# Learned estimates of DFT results (not first-principles results)

Ca4Ta2O9 [#14], W substituting for Ta (W_Ta)
functional: ML-HSE06
remark: further charges may be stable
(−/0) defect level above the top of the valence band: 4.59 eV

K3LiGa2Mo2O11 [#160], K antisite on the Li site (K_Li)
functional: ML-r²SCAN with HSE06 band edges
remark: further charges may be stable
(−/0) defect level above the top of the valence band: 5.14 eV

BiScS3 [#11], Mg substituting for Sc (Mg_Sc)
functional: ML-HSE06
remark: further charges may be stable
(−/0) defect level above the top of the valence band: 0.00 eV

Sr3Fe2BiP3F22 [P21/c], C on Bi's site
functional: ML-r²SCAN+rVV10 with HSE06 band edges
remark: further charges may be stable
(−/0) defect level above the top of the valence band: 2.12 eV

Ba9As2Se6 [C2/m], As vacancy
functional: ML-HSE06
remark: further charges may be stable
(−/0) defect level above the top of the valence band: 2.00 eV

SrB2Se4 [Cc], Se vacancy
functional: ML-r²SCAN+rVV10 with HSE06 band edges
remark: further charges may be stable
(−/0) defect level above the top of the valence band: 2.29 eV

TbSF [#129], vanadium substituting for Tb
functional: ML-r²SCAN with HSE06 band edges
remark: further charges may be stable; 4f levels left out
(−/0) defect level above the top of the valence band: 1.55 eV

ZnS [P6422], Zn vacancy
functional: ML-HSE06
remark: further charges may be stable
(−/0) defect level above the top of the valence band: 0.63 eV